Estimated by a model fitted to DFT

We ran ML-predicted HSE on the beryllium-lithium pair (Be_{Hf}–Li_{Hf}) in monoclinic HfO2 (remark: shallow levels aren't counted) and found that its (5-/3-) transition level above the valence band is 2.58 eV.
When the vacancy-lithium pair (V_{Si}–Li_{i}) in 4H-SiC (P6_3mc) is calculated with ML-estimated HSE (remark: shallow levels aren't counted), the acceptor ionization energy (1-/0) is 1.5 eV.
When the carbon-potassium pair (C_{O}–K_{i}) in monoclinic ZrO2 is calculated with estimated HSE, the pairing energy ((C_{O}-K_{i})[4+] from C_{O}[3+] + K_{i}[1+], isolated defects minus complex) is -0.31 eV.